Within ML-r²SCAN+rVV10 with HSE06 band edges, orthorhombic Te₂SO₇(110) on hexagonal SrCuAs(0001), fit 2 is found to have a valence band discontinuity ΔEv (positive if higher in the film) of -3.27 eV.
Within ML-r²SCAN+rVV10 with HSE06 band edges, P213 FeSi(100) on Pnnm RuAs2(001), fit 2 is found to have a valence band discontinuity ΔEv (positive if higher in the film) of -0.25 eV.
Within ML-r²SCAN+rVV10 with HSE06 band edges, rhombohedral CrGeTe₃(0001) on hexagonal MoS₂(0001) is found to have a valence band discontinuity ΔEv (positive if higher in the film) of 0.42 eV.
cubic K₂Se(110) on cation-ordered rock-salt Li₃NbO₄(100) was studied in ML-r²SCAN+rVV10 with HSE06 band edges, where its valence band discontinuity ΔEv (positive if higher in the film) equals 2.31 eV.
Within ML-r²SCAN+rVV10 with HSE06 band edges, F-43m ZnSe(111)A on R-3m Sb2Te2Se(0001) is found to have a valence band discontinuity ΔEv (positive if higher in the film) of -0.20 eV.
Within ML-r²SCAN+rVV10 with HSE06 band edges, loellingite FeAs₂(101) on pyrochlore Lu₂Sn₂O₇(110) is found to have a valence band discontinuity ΔEv (positive if higher in the film) of 2.62 eV.
Within ML-r²SCAN+rVV10 with HSE06 band edges, rhombohedral AlF₃(101̄4) on bixbyite Lu₂O₃(110) is found to have a valence band discontinuity ΔEv (positive if higher in the film) of -3.87 eV.
Fm-3m K2Te(111) on P42/mnm GeO2(100) was studied in ML-r²SCAN+rVV10 with HSE06 band edges, where its valence band discontinuity ΔEv (positive if higher in the film) equals 3.75 eV.
Within ML-r²SCAN+rVV10 with HSE06 band edges, Pnma LaInO3(100) on P63/mmc BN(0001) is found to have a valence band discontinuity ΔEv (positive if higher in the film) of -0.47 eV.
Within ML-r²SCAN+rVV10 with HSE06 band edges, cubic PtP₂(100) on monoclinic As₂Te₃(001) is found to have a valence band discontinuity ΔEv (positive if higher in the film) of -0.41 eV.
orthorhombic BaZnOS(010) on cubic AlP(110) was studied in ML-r²SCAN+rVV10 with HSE06 band edges, where its valence band discontinuity ΔEv (positive if higher in the film) equals -1.10 eV.
hexagonal MoTe₂(0001) on cubic SnF₃(100) was studied in ML-r²SCAN+rVV10 with HSE06 band edges, where its valence band discontinuity ΔEv (positive if higher in the film) equals 2.66 eV.